Machine-learning estimates, not calculations

## orthorhombic Ru2Si(010) on orthorhombic CdP2(110)
estimated r2SCAN+rVV10 results
remark: this method failed a lab check: work of separation
ideal work of separation: 2.09 J/m²